Estimated by a model fitted to DFT

According to estimated HSE06, the nearest-neighbour pair of a single Ta atom replacing Hf and W occupying one Hf site in ferroelectric orthorhombic HfO2 has a complex binding energy for total charge -4 of 0.31 eV.